trigonal BaCaSiO4 (P3), V_O^0 defect, O-rich; ML-r2SCAN meta-GGA; E_form 6.0 eV
monoclinic PtAs2 (P21/c), V_As defect; ML-r2SCAN with HSE06 band edges (remark: further charges may be stable); E(0/-) - E_VBM 0.4 eV
rhombohedral Rb2MgZn2Si2H12 (R-3m), (11-20) surface plane; ML-r2SCAN meta-GGA; γ_surf 0.1 J/m²
orthorhombic LiGaSi2 (Imm2), temperature: 300; ML-r2SCAN meta-GGA; r2SCAN-BTE orientationally averaged lattice thermal conductivity at 300 K in the isotopically pure limit 8 W/mK